Output of a DFT surrogate.

According to ML-r2SCAN meta-GGA, Au₂Rh (011) (Pnma) has a WF of 5.18 eV. According to ML-r2SCAN+rVV10, Si10H8N14Pd (P-1) has a shear modulus of elasticity of 36.0 GPa. According to ML-r2SCAN with HSE06 band edges, a Cu self-interstitial (Cuᵢ) in CuTiO₃ (R3̄) (remark: further charges may be stable) has a (0/1+) thermodynamic transition level above the valence band edge of 2.83 eV. According to ML-r2SCAN+rVV10, La₈Ir₃PTe₄ (0001) (R3̄m) has a surface energy per unit area of 0.96 J/m2. At the ML-HSE06 hybrid DFT level, MgSiSe4N6 (R-3m) shows a high-frequency dielectric constant ε_∞ of 5.49. At the ML-r2SCAN meta-GGA level, Sn4As3 on AlGaAs2(110) shows a γ_int of 0.64 J/m2. At the ML-r2SCAN meta-GGA level, Pd₃Cu₂Sn (010) (Cm) shows a WF of 4.72 eV. According to an ML model of a dielectric-dependent hybrid+SOC, β-Al0.75In0.5Ga0.75O3/β-In0.25Ga1.75O3 on β-Al0.25In0.5Ga1.25O3(−201) (remark: this method failed a lab check) has a conduction band offset of β-In₀.₂₅Ga₁.₇₅O₃ with respect to β-Al₀.₇₅In₀.₅Ga₀.₇₅O₃ of -0.35 eV. According to ML-HSE06+SOC, In₀.₅₆₂₅Al₀.₁₈₇₅Ga₀.₂₅P/In₀.₅Al₀.₅As₀.₆₈₇₅Sb₀.₃₁₂₅ (substrate: GaAs(001)) (remark: this method failed a lab check) has a valence band offset of In₀.₅₆₂₅Al₀.₁₈₇₅Ga₀.₂₅P with respect to In₀.₅Al₀.₅As₀.₆₈₇₅Sb₀.₃₁₂₅ of -0.99 eV. At the ML-r2SCAN+rVV10 with HSE06 band edges level, Bi₂Te₃(0001) [R3̄m] with a W(100) [Im3̄m] overlayer (remark: this method failed a lab check) shows an n-type barrier height of -0.56 eV. At the ML-HSE06+D3 level, Mg₂SbCl (R3̄m) shows an estimated band gap of 0.99 eV. At the ML-r2SCAN meta-GGA level, V₆PSe (Pm3̄) shows a shear modulus of elasticity of 119 GPa. According to ML-r2SCAN with HSE06's shift, amorphous Ca86Zn14 oxide (remark: a learned potential made the glass; this method failed a lab check) has an estimated Tauc gap energy E_T of 3.89 eV. At the ML-r2SCAN meta-GGA level, W3V on amorphous Al2O3 (remark: a learned potential made the glass; this method failed a lab check) shows a gate electrode EWF of 3.99 eV. At the ML-r2SCAN meta-GGA level, Ca₆PtHf (Amm2) shows a ħω_p of 2.23 eV. At the ML-r2SCAN+rVV10 level, HgI₂ (P3̄m1) (remark: without LO-TO splitting) shows a highest Γ-point phonon frequency of 130 1/cm.